{"compound": "Ni5Ge3", "space_group": "I4/mcm", "method": "ML-r²SCAN", "spin polarization P at the Fermi energy [%]": -3}
{"compound": "Sr5Pd2Ge", "space_group": "I4/mcm", "method": "ML-r²SCAN", "resistivity–mean free path product along the worst axis [×10⁻¹⁶ Ω m²]": 52}
{"compound": "PtSbTm", "space_group": "F-43m, no. 216", "system": "Ga-for-Sb substitution", "method": "ML-HSE06", "remark": "further charges may be stable; 4f levels left out", "(+/0) level's depth below the conduction band minimum [eV]": 0.82}
{"compound": "CuMnO4Sn", "space_group": "Imma, no. 74", "method": "ML-r2SCAN+U", "DOS-weighted average phonon frequency ωav [cm-1]": 329}